Approximate values from a learned model for real and hypothetical materials (not simulated directly)

Q: What does an ML model of a dielectric-dependent hybrid with spin–orbit coupling give for the Ba<sub>0.5</sub>Sr<sub>0.5</sub>TiO<sub>3</sub>/AgTa<sub>0.5</sub>Nb<sub>0.5</sub>O<sub>3</sub> heterojunction (substrate: SrTiO<sub>3</sub>(001)) (remark: this method failed a lab check)?
A: The hole barrier from Ba<sub>0.5</sub>Sr<sub>0.5</sub>TiO<sub>3</sub> into AgTa<sub>0.5</sub>Nb<sub>0.5</sub>O<sub>3</sub> is -0.42 eV.

Task: estimate the ML-HSE06 result for PS<sub>4</sub>Sr in P-1.
Answer: high-frequency dielectric constant 4.29

Q: What does ML-r2SCAN give for the (10-10) surface of Mg3Rh2PdSn3 in P-62m?
A: The specific surface energy is 1.06 J/m^2.

Q: What does ML-r2SCAN give for crystalline Mo3NbC4 on amorphous SiO2 (remark: a learned potential made the glass; this method failed a lab check)?
A: The effective work function is 4.20 eV.

Q: What does ML-r2SCAN give for a Cr<sub>3</sub>Si contact on Cd<sub>2</sub>SeTe(110)?
A: The interfacial energy per unit area (γ<sub>int</sub>) is 2.09 J/m^2.

Q: What does ML-HSE06 with spin–orbit coupling give for the InAlAs (In content 18.75%)/InAlP (In content 87.5%) heterojunction (substrate: InP(110)) (remark: this method failed a lab check)?
A: The hole barrier from In<sub>0.1875</sub>Al<sub>0.8125</sub>As into In<sub>0.875</sub>Al<sub>0.125</sub>P is 0.17 eV.

Q: What does ML-r2SCAN+D3 give for non-crystalline As<sub>33</sub>Ge<sub>19</sub>S<sub>38</sub>Se<sub>10</sub> (remark: a learned potential made the glass)?
A: The estimated energy gap excluding band tails is 1.79 eV.

Task: estimate the ML-r2SCAN+U result for Fe<sub>4</sub>O<sub>21</sub>P<sub>6</sub>Pd<sub>2</sub> in P2<sub>1</sub>/c (remark: without LO-TO splitting).
Answer: highest optical phonon frequency at Γ 1246 cm⁻¹